# Output of a DFT surrogate for real and hypothetical materials (not first-principles results)

Task: estimate the ML-r2SCAN+rVV10 result for Sn4CaTe5 (space group C2/m) (at T = 300 K).
Answer: median relaxation time of heat-carrying phonons 3.40 ps

Task: estimate the ML-DFT-r2SCAN result for the (001) surface of SrAgSCl (space group P4/nmm).
Answer: direction-averaged surface stress (tensile positive) 0.23 N/m

Q: What does ML-r2SCAN+rVV10 give for SiP (space group R-3m) (at 300 K)?
A: The κ_L is 73 W/m·K.

Q: What does ML-DFT-r2SCAN give for ordered IrGa0.5Al0.5 (space group P4/mmm)?
A: The daylight transmission at 10 nm thickness is 31.6 %.

Task: estimate the ML-DFT-r2SCAN result for Nb3Ta3Si5 (space group C2/m).
Answer: density of electronic states at ε_F 0.430 per eV per atom

Q: What does ML-DFT-r2SCAN give for PdMn6Sn6 (space group P6/mmm)?
A: The DOS at E_F is 0.490 per eV per atom.

Q: What does ML-DFT-r2SCAN give for Sc2CSn3 (space group P6_3/mmc)?
A: The stiffness matrix element C11 is 144 GPa.

Task: estimate the ML-DFT-r2SCAN result for Rb7PSe6 (space group P2_13).
Answer: universal anisotropy 0.149

Q: What does ML-r2SCAN+rVV10 give for Mn4At3Br5 (space group P3m1)?
A: The estimated smallest same-k valence-to-conduction gap with SOC is 1.76 eV.

Task: estimate the ML-rev-vdW-DF2 result for Cs2NO3Br (space group Imm2).
Answer: estimated minimum direct band gap 3.25 eV

Task: estimate the ML-DFT-r2SCAN result for Fe2Cu2Ba3O5Po2 (space group I4/mmm).
Answer: estimated minimum direct band gap 0.39 eV

Q: What does ML-r2SCAN+rVV10 give for C6H6NO6PZn (space group P2_1/m)?
A: The splitting between the lowest and second-lowest conduction bands is 0.02 eV.

Task: estimate the ML-DFT-HSE06 result for Ce2CoO5 (space group Fmmm).
Answer: reflectance in the transparent region below the gap 0.166

Task: estimate the ML-DFT-r2SCAN result for Y2RuGeSi (space group C2/m).
Answer: stiffness matrix element C66 76.9 GPa

Q: What does ML-DFT-r2SCAN give for Pt4Pd14Y3Ba3 (space group R-3m)?
A: The spectral reflectance R(λ) at 633 nm is 56.6 %.

Q: What does ML-r2SCAN with spin–orbit coupling give for TiW2O8 (space group P-3m1)?
A: The electronic band gap at the r2SCAN+SOC level is 2.92 eV.